Pm-3n Nb3Sn(111) on P63mc ZnO(10-10); ML-r2SCAN+rVV10 with HSE06 band edges (remark: this method failed a lab check); electron barrier -0.1 eV